Estimated by a model fitted to DFT

Compound; System; Method; Binding energy (positive if they attract) (Fermi level at the valence band's top) [eV]
cubic ZnSe; complex of a missing selenium atom and a copper atom at an interstitial site; ML-estimated HSE06; -0.47